Cd-site In in wurtz-stannite AgCd<sub>2</sub>GaS<sub>4</sub> was studied in ML-DFT-HSE06 (remark: further charges may be stable), where its E(+1/0) - E<sub>VBM</sub> equals 2.2 eV. A missing Se atom in CaLa<sub>2</sub>Se<sub>4</sub> (space group Fd-3m) was studied in ML-r2SCAN with HSE06 band edges (remark: further charges may be stable), where its E(+1/0) - E<sub>VBM</sub> equals 2.6 eV. Within ML-r2SCAN+rVV10 with HSE06 band edges, Te-site O in MgTe (magnesium telluride) (space group P6<sub>3</sub>mc) (remark: further charges may be stable) is found to have an E(+1/0) - E<sub>VBM</sub> of 0.1 eV. Interstitial F in KBF4 (space group Pnma) was studied in ML-DFT-HSE06 (remark: further charges may be stable), where its E(+1/0) - E<sub>VBM</sub> equals 0.8 eV. Within ML-r2SCAN with HSE06 band edges, a Se-on-Ni antisite in NiBe<sub>3</sub>Se<sub>4</sub> (space group P-43m) (remark: further charges may be stable) is found to have an E(+1/0) - E<sub>VBM</sub> of 0.5 eV. Within ML-DFT-HSE06, Be-site Sn in SrBe<sub>2</sub>As<sub>2</sub> (space group P-3m1) (remark: further charges may be stable) is found to have an E(+1/0) - E<sub>VBM</sub> of 0.8 eV. Within ML-DD-RSH-CAM, F vacancy in BaHg2F8 (space group I422) (remark: further charges may be stable) is found to have an E(+1/0) - E<sub>VBM</sub> of 3.5 eV. Ag on Mg's site in MgGa4AgAsSe3S3 (space group P-1) was studied in ML-DD-RSH-CAM (remark: further charges may be stable), where its E(+1/0) - E<sub>VBM</sub> equals 0.1 eV. Within ML-r2SCAN with HSE06 band edges, interstitial O in GdO<sub>2</sub> (space group C2/m) (remark: further charges may be stable) is found to have an E(+1/0) - E<sub>VBM</sub> of 1.0 eV. Within ML-DFT-HSE06, interstitial F in MgF2 (space group Fm-3m) (remark: further charges may be stable) is found to have an E(+1/0) - E<sub>VBM</sub> of 0.7 eV. Ge-site Sb in Mg<sub>2</sub>Ge<sub>3</sub>Te<sub>12</sub>As<sub>10</sub> (space group Cm) was studied in ML-r2SCAN with HSE06 band edges (remark: further charges may be stable), where its E(+1/0) - E<sub>VBM</sub> equals 0.6 eV. O-site N in Ag<sub>2</sub>Zr(SeO<sub>3</sub>)<sub>2</sub>F<sub>2</sub> (space group Cmce) was studied in ML-r2SCAN with HSE06 band edges (remark: further charges may be stable), where its E(+1/0) - E<sub>VBM</sub> equals 0.6 eV. Mg-site Co in MgZn<sub>3</sub>O<sub>4</sub> (space group Cm) was studied in ML-DFT-HSE06 (remark: further charges may be stable), where its E(+1/0) - E<sub>VBM</sub> equals 1.2 eV. Within ML-r2SCAN with HSE06 band edges, O-site N in LiNbO<sub>3</sub> (lithium metaniobate) (space group R3c) (remark: further charges may be stable) is found to have an E(+1/0) - E<sub>VBM</sub> of 2.1 eV. Within ML-DFT-HSE06, interstitial Na in Cs<sub>4</sub>K<sub>2</sub>Na<sub>7</sub>CoH<sub>16</sub> (space group R-3m) (remark: further charges may be stable) is found to have an E(+1/0) - E<sub>VBM</sub> of 3.5 eV. Mg-site Li in AgMg<sub>2</sub>InSe<sub>4</sub> (space group I-42m) was studied in ML-DD-RSH-CAM (remark: further charges may be stable), where its E(+1/0) - E<sub>VBM</sub> equals 0.3 eV.